# Output of a DFT surrogate for known or invented materials

We ran ML-r2SCAN with HSE06 band edges on a HfNi2Si2/GaSb(001) stack (remark: this method failed a lab check) and found that its Schottky barrier to the conduction band is 0.48 eV. When the (210) orthorhombic RhZrGe surface (Pnma, no. 62) is calculated with ML-DFT (r2SCAN), the work function Φ is 4.29 eV.